Zn4In3Sn7Sb6 (space group Pc)
functional: ML-r2SCAN+rVV10
G-modulus: 21.9 GPa

hexagonal Mg (10-10) contact on rhombohedral BaSnF6 (11-20)
functional: ML-r2SCAN+rVV10 with HSE06 band edges
remark: this method failed a lab check
Schottky barrier Φn: 0.32 eV

monoclinic Ti10La10GeC18N (space group Pc)
functional: ML-r2SCAN
incompressibility: 134 GPa

AlAs1−xPx (x = 0.375)–AlxGa1−xP (x = 0.3125) heterointerface, strained to GaP (110)
functional: ML-HSE06+SOC
remark: this method failed a lab check
conduction band discontinuity ΔEc (positive if higher in Al0.3125Ga0.6875P): 0.48 eV

chalcopyrite MgGeSb2
functional: ML-r2SCAN and r2SCAN+rVV10
static dielectric constant: 14.5

tetragonal Cd2HgPt3 (space group P4/nmm)
functional: ML-r2SCAN
plasma energy: 6.53 eV

orthorhombic BaSr3Ge2 (space group Ibam)
functional: ML-r2SCAN
electron effective mass: 0.238 m_e

monoclinic BaTe2F10(20-1) surface (space group C2/c), from the bulk band edges
functional: ML-r2SCAN+rVV10
IP: 8.22 eV

TlNiP3O9 (space group R3)
functional: ML-r2SCANh
remark: without LO-TO splitting
highest-frequency Γ mode without LO–TO splitting: 1298 cm^-1

orthorhombic Rh3La4Ge (space group Pmm2)
functional: ML-HSE06
estimated Eg: 0.00 eV

orthorhombic CaSrSiO4(001) surface (space group P2_12_12_1)
functional: ML-r2SCAN
IP: 4.80 eV

rhombohedral Mn7Ni2Zn11Ge10O40 (space group R-3m)
functional: ML-r2SCAN
incompressibility: 181 GPa

triclinic TaIn3O7 (space group P-1)
functional: ML-r2SCAN
high-frequency dielectric constant: 4.71

orthorhombic ReGa23P48 (space group C222)
functional: ML-r2SCAN
estimated Eg: 0.41 eV

cubic Al3LaAs4 (space group P-43m), 300 K
functional: ML-r2SCAN+rVV10
isotopically pure lattice thermal conductivity: 6.9 W/mK

Sb (01-12)/PdS2 monolayer junction
functional: ML-r2SCAN+rVV10 with HSE06 band edges
remark: this method failed a lab check
Schottky barrier Φn: 0.48 eV